formula  space group  method  transverse sound velocity [km s⁻¹]
SrCa7S2N4  P2  ML-r²SCAN  3.70
S6Bi2AsN  Fm-3m  ML-r²SCAN  1.81
rhombohedral BaAu2Sn  No. 166  ML-r²SCAN  1.39
orthorhombic Ca2Pd5Zn4  No. 69  ML-r²SCAN  2.28
La3AgAl2  P4/mmm  ML-r²SCAN  2.02
trigonal Y3InCoN  No. 164  ML-r²SCAN  2.71
orthorhombic Nb3MoN  No. 63  ML-r²SCAN  3.53
orthorhombic BaAg2GeS4  No. 23  ML-r2SCAN+rVV10  1.94
ZrTiGe  P63/mmc  ML-r²SCAN  3.51
tetragonal Ta6Ge2SeO  No. 87  ML-r²SCAN  2.54
monoclinic Sc6CaAs2Te3  No. 12  ML-r2SCAN+rVV10  2.95
orthorhombic Mg3Ga13  No. 38  ML-r²SCAN  1.36
rhombohedral Li7Ca2Zr7TaO22  No. 148  ML-r²SCAN  3.94
tetragonal ordered YIn0.2Ga0.8  No. 123  ML-r²SCAN  2.29
cubic NiLaMgIn  No. 216  ML-r²SCAN  1.93
cubic Zn4TiIn4  No. 195  ML-r²SCAN  1.92